Neural-network predictions (not calculations).

[ML-r2SCAN+rVV10] LaSc3O6 (100) surface [P21/m]: E_surf = 1.46 J/m2
[ML-r2SCAN with HSE06 band edges] film of CoZn13 on Ga2AsP(001) (remark: this method failed a lab check): n-type barrier height = 1.14 eV
[ML-r²SCAN] a-HfO2 covered by Pt3Y (remark: a learned potential made the glass; this method failed a lab check): effective work function = 4.35 eV
[ML-r2SCAN+rVV10 with HSE06 band edges] interface between TiN(001) and WO3(010) (monoclinic tungsten trioxide structure): n-type barrier height = -0.10 eV